Formula  Symmetry  Theory  Speed of longitudinal sound waves [km s⁻¹]
radium nickel tungsten oxide (Ra2NiWO6)  Fm-3m  ML-r²SCAN+U  5.09